Learned estimates of DFT results for real and hypothetical materials

With ML-DFT-r2SCAN, we obtain for Lu4ZnN3 (P63/mmc) a volume-normalised absorption cross-section of a small spherical particle in water over 400–700 nm of 24.1 μm²/μm³.

With ML-DFT-r2SCAN, we obtain for tetragonal CeCuOBa (P4/nmm) an elastic constant C66 of 28.8 GPa.